| Crystal | Theory | Interface energy [J/m²] |
|---|---|---|
| ZnO(0001)–MgPd interface | ML-r2SCAN | -0.89 |